Properties predicted by machine learning for real and hypothetical materials (not calculations):

Calculations on Rb4GeO4 in P-1, triclinic with ML-r²SCAN yield an electron effective mass of 0.44 m_e. Calculations on the (001) surface of NaTaAgAsO6 in C2/m with ML-r²SCAN yield an ionization potential of 5.22 eV. Calculations on the ZnAl2HfN4(101) surface in I-42m, tetragonal (from the bulk band edges) with ML-r²SCAN yield an ionization potential of 5.58 eV. With ML-r2SCAN and HSE06, we obtain for Lu3GaO6 in P6_122, hexagonal an electronic permittivity of 3.70. With ML-r2SCAN+rVV10, we obtain for Zr3S in Cmcm, orthorhombic a shear modulus of 61 GPa. Calculations on TaN(10-11) [P-6m2] on a BaAl2O4(0001) substrate with ML-r2SCAN+rVV10 with HSE06 band edges (remark: this method failed a lab check) yield an electron barrier of 0.75 eV. With ML-r²SCAN, we obtain for ZnAlPS in P21 a shear modulus of 42.0 GPa. Calculations on the ZrC(100)/1L PdSe2 contact with ML-r2SCAN+rVV10 with HSE06 band edges (remark: this method failed a lab check) yield an electron barrier of 0.86 eV.